| Crystal | Theory | Electron Schottky barrier [eV] |
|---|---|---|
| CuZn(110) on ZrSiO4(100) (zircon structure) | ML-r2SCAN+rVV10 with HSE06 band edges | 1.91 |
| Tl(0001)/layered boron nitride-structured BN(0001) | ML-r2SCAN+rVV10 with HSE06 band edges | 2.32 |
| Al(001)/KMgF₃(110) | ML-r2SCAN+rVV10 with HSE06 band edges | 2.60 |
| Ca(001)/YAlO₃(100) | ML-r2SCAN+rVV10 with HSE06 band edges | 2.18 |
| Bi(0001)/ZnGa₂O₄(001) | ML-r2SCAN+rVV10 with HSE06 band edges | 1.04 |
| Co(0001)/MgAl₂O₄(001) | ML-r2SCAN+rVV10 with HSE06 band edges | 3.30 |
| Nb(110)/HfGeO₄(112) | ML-r2SCAN+rVV10 with HSE06 band edges | 2.15 |
| CoAl(110)/CaMoO₄(112) | ML-r2SCAN+rVV10 with HSE06 band edges | 0.65 |